{"compound": "cubic CaSe", "space_group": "Fm3̄m, no. 225", "system": "Ca vacancy migration, ion charge: 2, path: the easiest", "method": "ML-HSE06 on a learned potential's paths", "diffusion barrier [eV]": 1.76}
{"compound": "trigonal Mg₅Ta₄O₁₅", "space_group": "P3̄1c, no. 163", "system": "O vacancy migration, ion charge: -2, path: the easiest", "method": "ML-HSE06 on a learned potential's paths", "diffusion barrier [eV]": 1.10}
{"compound": "InAs", "space_group": "P42/mnm", "system": "As migration by the vacancy mechanism, path: the easiest", "method": "ML-r²SCAN on a learned potential's paths", "diffusion barrier [eV]": 1.22}
{"compound": "cubic ordered Hg₀.₂₅Zn₀.₇₅Te", "space_group": "P4̄3m, no. 215", "system": "Zn vacancy migration, ion charge: 2, path: the easiest", "method": "ML-HSE06 on a learned potential's paths", "diffusion barrier [eV]": 1.30}
{"compound": "orthorhombic AlPO₄", "space_group": "Pbcn, no. 60", "system": "O vacancy migration, ion charge: -2, path: the easiest", "method": "ML-HSE06 on a learned potential's paths", "diffusion barrier [eV]": 0.99}
{"compound": "tetragonal Ge₃InAl₂", "space_group": "P4̄m2, no. 115", "system": "Geᵢ migration, path: the easiest", "method": "ML-r²SCAN on a learned potential's paths", "diffusion barrier [eV]": 0.39}
{"compound": "rhombohedral SnInO₂", "space_group": "R3̄m, no. 166", "system": "Snᵢ migration, ion charge: 1, path: the easiest", "method": "ML-r²SCAN on a learned potential's paths", "diffusion barrier [eV]": 0.39}
{"compound": "PbSe", "space_group": "Pnma", "system": "Se migration by the vacancy mechanism, charge: -2, path: the easiest", "method": "ML-HSE06 on a learned potential's paths", "diffusion barrier [eV]": 0.67}
{"compound": "orthorhombic ZnBe₄S₅", "space_group": "Cmc2₁, no. 36", "system": "Zn vacancy migration, ion charge: 1, path: the easiest", "method": "ML-HSE06 on a learned potential's paths", "diffusion barrier [eV]": 1.19}
{"compound": "rhombohedral Pd₃Se₄", "space_group": "R3̄m, no. 166", "system": "Se vacancy migration, path: the easiest", "method": "ML-r²SCAN on a learned potential's paths", "diffusion barrier [eV]": 1.12}
{"compound": "rhombohedral Ti₃TaS₈", "space_group": "R3̄m, no. 166", "system": "Ti vacancy migration, path: the easiest", "method": "ML-r²SCAN+rVV10 on a learned potential's paths", "diffusion barrier [eV]": 1.31}
{"compound": "monoclinic MgAs₂", "space_group": "P2₁/c, no. 14", "system": "Mg vacancy migration, path: the easiest", "method": "ML-r²SCAN on a learned potential's paths", "diffusion barrier [eV]": 0.73}
{"compound": "orthorhombic MgIrO₃", "space_group": "Cmcm, no. 63", "system": "Mgᵢ migration, path: the easiest", "method": "ML-r²SCAN on a learned potential's paths", "diffusion barrier [eV]": 0.77}
{"compound": "monoclinic ordered Sr₀.₅Ca₁.₅CuO₃", "space_group": "Cm, no. 8", "system": "O vacancy migration, ion charge: -2, path: the easiest", "method": "ML-HSE06 on a learned potential's paths", "diffusion barrier [eV]": 0.96}
{"compound": "cubic Sn₃Al₂", "space_group": "P4₁32, no. 213", "system": "Snᵢ migration, path: the easiest", "method": "ML-r²SCAN on a learned potential's paths", "diffusion barrier [eV]": 0.19}
{"compound": "cubic La₂Mn₂O₇", "space_group": "Fd3̄m, no. 227", "system": "Laᵢ migration, ion charge: 3, path: the easiest", "method": "ML-r²SCAN+U on a learned potential's paths", "diffusion barrier [eV]": 2.57}
{"compound": "orthorhombic Rb₂AgSb", "space_group": "Cmcm, no. 63", "system": "Rbᵢ migration, ion charge: 1, path: the easiest", "method": "ML-r²SCAN+rVV10 on a learned potential's paths", "diffusion barrier [eV]": 0.07}
{"compound": "tetragonal CdBe₄S₅", "space_group": "I4̄m2, no. 119", "system": "Be vacancy migration, ion charge: 2, path: the easiest", "method": "ML-r²SCAN on a learned potential's paths", "diffusion barrier [eV]": 1.40}
{"compound": "monoclinic ordered PbSe₀.₅S₀.₅", "space_group": "C2/c, no. 15", "system": "S vacancy migration, ion charge: -2, path: the easiest", "method": "ML-HSE06 on a learned potential's paths", "diffusion barrier [eV]": 1.35}
{"compound": "CrB-type TaB", "system": "B vacancy migration, path: the easiest", "method": "ML-r²SCAN on a learned potential's paths", "diffusion barrier [eV]": 1.57}
{"compound": "orthorhombic Ba₃Ra₂Sc₅Ag₅Te₁₀Se₅", "space_group": "Cmcm, no. 63", "system": "Agᵢ migration, ion charge: 1, path: the easiest", "method": "ML-HSE06 on a learned potential's paths", "diffusion barrier [eV]": 0.43}
{"compound": "cubic KHgF₃", "space_group": "Pm3̄m, no. 221", "system": "K vacancy migration, ion charge: 1, path: the easiest", "method": "ML-r²SCAN on a learned potential's paths", "diffusion barrier [eV]": 0.65}
{"compound": "Ti2SiC", "space_group": "P63/mmc", "system": "Si migration by the vacancy mechanism, path: the easiest", "method": "ML-r²SCAN on a learned potential's paths", "diffusion barrier [eV]": 0.80}
{"compound": "orthorhombic Zr₂ZnP", "space_group": "Amm2, no. 38", "system": "Zrᵢ migration, path: the easiest", "method": "ML-r²SCAN on a learned potential's paths", "diffusion barrier [eV]": 0.86}